- ZrTiCo [P4/nmm]: ML-r²SCAN R at λ = 450 nm 53.7 %